These calculated values have been blurred a little, so none is exact

| crystal | symmetry | case | functional | result |
|---|---|---|---|---|
| monoclinic HfO2 | - | N_O-Ca_Hf pair | approximate HSE | (2+/+) CTL below the CBM 3.74 eV |
| monoclinic ZrO2 | P21/c | Mg on Zr's site next to Sc on Zr's site | approximate HSE | (−/3−) CTL below the CBM 3.83 eV |